Machine-learning estimates for materials that may not exist (not first-principles results).

ML-r²SCAN+rVV10 run on As2TeO6 in bilayer form (remark: this method failed a lab check) finished: work of separation W_sep = 0.422 J m⁻²
ML-r²SCAN+rVV10 run on bilayer ZnAl2S4 (remark: this method failed a lab check) finished: work of separation W_sep = 0.449 J m⁻²